1. hexagonal Lu(10-11) on a cubic SrF2(110) substrate: ML-r²SCAN+rVV10 (remark: this method failed a lab check) interfacial work of separation 1.04 J m-2
2. cubic ZnTe(110) on a trigonal La2O2Se(0001) substrate: ML-r²SCAN+rVV10 (remark: this method failed a lab check) interfacial work of separation 0.44 J m-2
3. monoclinic As2Te3(100) on a trigonal GaAsO4(0001) substrate: ML-r²SCAN+rVV10 (remark: this method failed a lab check) interfacial work of separation 0.41 J m-2
4. cubic YN(100) on a tetragonal Tb2O2Te(102) substrate: ML-r²SCAN+rVV10 (remark: this method failed a lab check) interfacial work of separation 1.03 J m-2
5. hexagonal Ti2AlC(0001) on a tetragonal Bi2MgO6(110) substrate: ML-r²SCAN+rVV10 (remark: this method failed a lab check) interfacial work of separation 6.88 J m-2
6. cubic In2O3(100) on a cubic MgAl2O4(110) substrate: ML-r²SCAN+rVV10 (remark: this method failed a lab check) interfacial work of separation 2.21 J m-2
7. cubic ScF3(110) on a rhombohedral NdAlO3(10-14) substrate: ML-r²SCAN+rVV10 (remark: this method failed a lab check) interfacial work of separation 2.34 J m-2
8. tetragonal Hf3Si2(110) on a cubic ZnS(100) substrate: ML-r²SCAN+rVV10 (remark: this method failed a lab check) interfacial work of separation 2.94 J m-2
9. monoclinic Bi2Ti4O11(100) on a monoclinic NbSb2(001) substrate: ML-r²SCAN+rVV10 (remark: this method failed a lab check) interfacial work of separation 1.63 J m-2
10. tetragonal AgLaOS(001) on an orthorhombic AlGaN2(010) [wurtzite (10-10)] substrate, fit 2: ML-r²SCAN+rVV10 (remark: this method failed a lab check) interfacial work of separation 1.41 J m-2
11. trigonal Tm2O2S(0001) on an orthorhombic BeSiN2(010) substrate: ML-r²SCAN+rVV10 (remark: this method failed a lab check) interfacial work of separation 2.14 J m-2
12. P-3m1 TiTe2(0001) on P-3m1 La2O3(0001): ML-r²SCAN+rVV10 (remark: this method failed a lab check) interfacial work of separation 0.37 J m-2
13. monoclinic Nb6C5(021) on a hexagonal BeO(0001)A substrate: ML-r²SCAN+rVV10 (remark: this method failed a lab check) interfacial work of separation 1.93 J m-2
14. P63/mmc Ho(0001) on Pnma CuSbS2(001): ML-r²SCAN+rVV10 (remark: this method failed a lab check) interfacial work of separation 3.60 J m-2
15. Fm-3m NiSi2(110) on I4/m Ba2CaWO6(001): ML-r²SCAN+rVV10 (remark: this method failed a lab check) interfacial work of separation 1.14 J m-2
16. hexagonal Zr2InN(0001) on a hexagonal Ta5N6(0001) substrate: ML-r²SCAN+rVV10 (remark: this method failed a lab check) interfacial work of separation 3.65 J m-2
17. P-3m1 SrZn2As2(10-11) on I4/mmm Ba2ZrO4(110): ML-r²SCAN+rVV10 (remark: this method failed a lab check) interfacial work of separation 0.83 J m-2
18. cubic MgAl2O4(100) on a cubic RhSi(100) substrate, fit 4: ML-r²SCAN+rVV10 (remark: this method failed a lab check) interfacial work of separation 1.86 J m-2
19. hexagonal Ti(0001) on a cubic LiI(100) substrate, fit 2: ML-r²SCAN+rVV10 (remark: this method failed a lab check) interfacial work of separation 0.81 J m-2
20. hexagonal Sr3GaN3(0001) on an orthorhombic FeAl3Si2(001) substrate: ML-r²SCAN+rVV10 (remark: this method failed a lab check) interfacial work of separation 2.37 J m-2
21. monoclinic CuAl(001) on a hexagonal MoSe2(0001) substrate: ML-r²SCAN+rVV10 (remark: this method failed a lab check) interfacial work of separation 0.76 J m-2
22. monoclinic NdNbO4(22-1) on a tetragonal BPO4(100) substrate: ML-r²SCAN+rVV10 (remark: this method failed a lab check) interfacial work of separation 1.42 J m-2
23. hexagonal YB2(10-11) on a tetragonal LaOF(001) substrate: ML-r²SCAN+rVV10 (remark: this method failed a lab check) interfacial work of separation 1.30 J m-2
24. cubic YMg(100) on an orthorhombic La2TiO5(010) substrate: ML-r²SCAN+rVV10 (remark: this method failed a lab check) interfacial work of separation 1.57 J m-2
25. F-43m BP(110) on Cmc21 Bi2GeO5(100): ML-r²SCAN+rVV10 (remark: this method failed a lab check) interfacial work of separation 2.29 J m-2
26. tetragonal FeNi(001) on a hexagonal AlN(10-10) substrate: ML-r²SCAN+rVV10 (remark: this method failed a lab check) interfacial work of separation 2.64 J m-2
27. cubic Na(110) on a trigonal SrMg2N2(0001) substrate: ML-r²SCAN+rVV10 (remark: this method failed a lab check) interfacial work of separation 0.43 J m-2
28. tetragonal Ga2AsP(100) [zincblende (110)] on a rhombohedral Ba3Nb2O8(0001) substrate: ML-r²SCAN+rVV10 (remark: this method failed a lab check) interfacial work of separation 0.30 J m-2
29. hexagonal HfB2(10-11) on a cubic Rb2O(111) substrate: ML-r²SCAN+rVV10 (remark: this method failed a lab check) interfacial work of separation 0.54 J m-2
30. cubic Ag(111) on a trigonal Ba5Ta4O15(0001) substrate: ML-r²SCAN+rVV10 (remark: this method failed a lab check) interfacial work of separation 0.54 J m-2
31. cubic ZrO2(110) on a monoclinic As2Se3(010) substrate: ML-r²SCAN+rVV10 (remark: this method failed a lab check) interfacial work of separation 0.49 J m-2
32. rhombohedral Ca2AsI(10-14) on a SnSe(010) (Cmcm) substrate: ML-r²SCAN+rVV10 (remark: this method failed a lab check) interfacial work of separation 0.58 J m-2